Compound, Space group, Theory, Predicted electronic band gap [eV]
monoclinic C2HfNb, C2/m, ML-DFT-r2SCAN, 0.0